Estimates, from a fitted model

Columns: ML-estimated work function Φ [eV]; ML-estimated total thermal conductivity [W/m·K]; ML-estimated bulk modulus [GPa]; ML-estimated Debye temperature Θ_D [K]; ML-estimated melting temperature [kelvin]
Br3H6NOPb is 4.75 0.59 17.6 172 547
Lu0.8Y0.2 is 3.27 11.8 46.0 183 1715
Co2GdSc is 3.51 18.5 84 293 1380
Ge0.8Pb0.2 is 4.48 4.44 62 248 741
TaTi is 3.97 16.5 138 188 2069
MgPdO2 is 5.04 25.0 152 515 1890
AlIn6P3Sb4 is 4.69 2.95 58 243 990
AgBaFSe is 4.59 1.24 53 229 1376
BaCaMnTe is 2.70 1.30 29.6 168 1293
PbS2 is 4.47 1.46 56 206 1021
BaGa6 is 3.68 18.0 54 290 862
Ag3Ge5Mn4Y3 is 3.99 2.28 91 319 1450
Ga2GeSe is 4.80 5.3 64 294 960
Sr0.56Pt1.44N2 is 4.40 15.5 123 287 1448
Se4SiZr2 is 4.78 1.89 58 259 1551
N0.9958Te0.0042 is 4.97 1.60 2.50 85.1 74.8
LiYCrS3 (Cmcm) is 4.06 1.52 59 336 1459
MnO4Y2 is 3.77 4.70 143 467 2156
La0.67Sr0.33B6 is 2.55 52 170 799 2854
AgLaSe2 is 4.70 0.92 56 215 1535
Ce3La3Sn10 is 3.70 9.9 59 204 1572
Ga6Ru is 4.38 9.5 87 313 856
Zr0.3Ti0.7B2 is 4.41 96 242 1080 3401
GeTl3 is 3.77 18.2 37.0 93.2 513